# Output of a DFT surrogate for possibly hypothetical materials (not first-principles results)

- LuMo<sub>2</sub>O<sub>2</sub>(AsO<sub>4</sub>) in Cmc2<sub>1</sub>, (010) slab, from the bulk band edges: ML-r²SCAN ionization potential (IP) 6.20 eV
- Mg4VO6 in R-3c, (11-23) surface, from the bulk band edges: ML-HSE06 ionization potential (IP) 5.49 eV
- GdInO4 in P21/c, (001) surface, from the bulk band edges: ML-r²SCAN ionization potential (IP) 5.84 eV
- Ga<sub>3</sub>VO<sub>5</sub>(OH)<sub>3</sub> in P2<sub>1</sub>/m, (20-1) slab, from the bulk band edges: ML-r2SCAN+U ionization potential (IP) 5.55 eV
- CaSiAgAs<sub>5</sub>Se<sub>11</sub> in Pc, (010) slab, from the bulk band edges: ML-HSE06 ionization potential (IP) 5.80 eV
- Ca<sub>2</sub>SnS<sub>4</sub> in Pbam, (100) slab, from the bulk band edges: ML-HSE06 ionization potential (IP) 6.48 eV
- Cs2Ga2O(PO4)2 in P-1, (001) surface, from the bulk band edges: ML-HSE06 ionization potential (IP) 7.47 eV
- lanthanum manganese aluminum sulfide (La3MnAlS7) in P6_3, (10-10) slab, from the bulk band edges: ML-HSE06 ionization potential (IP) 5.63 eV